These calculated values have been blurred a little, so none is exact.

Approximate hybrid DFT (HSE06) puts the complex binding energy for neutral pair from neutral constituents (positive if bound) for B on C's site next to B on C's site in C (Fd-3m) at about 2.20 eV.
For a hydrogen–copper defect pair (Hᵢ–Cu_Zn) in OZn, approximate hybrid DFT (HSE06) gives the complex binding energy for neutral pair from neutral constituents (positive if bound) as about 0.99 eV.
For the complex binding energy for neutral pair from neutral constituents (positive if bound) for a sulfur–magnesium defect pair (S_C–Mg_C) in diamond (C), the approximate hybrid DFT (HSE06) value is about 7.7 eV.
Our approximate hybrid DFT (HSE06) estimate of the complex binding energy for neutral pair from neutral constituents (positive if bound) for a zinc–sulfur defect pair (Zn_Al–S_N) in AlN is 5.3 eV.
As for a nitrogen–magnesium defect pair (N_P–Mg_Ga) in GaP, the complex binding energy for neutral pair from neutral constituents (positive if bound) with approximate hybrid DFT (HSE06) comes out at 0.8 eV.
The complex binding energy for neutral pair from neutral constituents (positive if bound) for a hydrogen–arsenic defect pair (Hᵢ–As_B) in zincblende AsB, according to approximate hybrid DFT (HSE06), is about 1.2 eV.
The complex binding energy for neutral pair from neutral constituents (positive if bound) for a hydrogen–germanium defect pair (Hᵢ–Ge_Y) in cubic O₃Y₂ (No. 206), according to approximate hybrid DFT (HSE06), is about 2.91 eV.
The table lists the approximate hybrid DFT (HSE06) complex binding energy for neutral pair from neutral constituents (positive if bound) for a vacancy–arsenic defect pair (V_Ge–As_Si) in zincblende Si₀.₅Ge₀.₅ (an ordered alloy) (remark: As_Si–v_Ge(0) can rearrange into a lower defect; v_Ge(0) can rearrange into a lower defect) as 2.24 eV.
Using approximate hybrid DFT (HSE06), we find that the complex binding energy for neutral pair from neutral constituents (positive if bound) for a zinc–antimony defect pair (Zn_Si–Sb_Si) in Si is 1.55 eV.
The short answer is that the approximate hybrid DFT (HSE06) complex binding energy for neutral pair from neutral constituents (positive if bound) for a fluorine–fluorine defect pair (F_N–F_N) in GaN is 1.50 eV.
We report the approximate hybrid DFT (HSE06) complex binding energy for neutral pair from neutral constituents (positive if bound) for a tin–sulfur defect pair (Sn_Si–S_O) in alpha-quartz O₂Si as 0.3 eV.
